Surrogate-model predictions

When the selenium–manganese complex (Se_O–Mn_Hf) in baddeleyite-type HfO2 is calculated with estimated HSE, the binding energy for Mn_Hf³⁻ + Se_O⁰ → (Mn_Hf–Se_O)³⁻ (energy cost of separating the pair) is 1.06 eV.